A fitted model's guesses for possibly hypothetical materials (not first-principles results).

Mg$_5$In$_3$ [Pmmn, #59] by ML-r2SCAN meta-GGA → lowest plasma frequency 5.89 eV
FePdLa$_2$ [Pmmn, #59] by ML-r2SCAN meta-GGA → lowest plasma frequency 1.57 eV
Ba$_3$MgZn$_2$ [P4/mmm, #123] by ML-r2SCAN meta-GGA → lowest plasma frequency 3.62 eV
ScNbRu [P4/nmm, #129] by ML-r2SCAN meta-GGA → lowest plasma frequency 2.20 eV
Zr3NiPd2Ge3 [Cmcm] by ML-r2SCAN meta-GGA → lowest plasma frequency 1.89 eV
Er$_6$Co$_2$Ag [Immm, #71] by ML-r2SCAN meta-GGA → lowest plasma frequency 1.37 eV
LaMgNbAl2 [Imm2] by ML-r2SCAN meta-GGA → lowest plasma frequency 2.46 eV
La2CoPtC [P4/mmm] by ML-r2SCAN meta-GGA → lowest plasma frequency 2.92 eV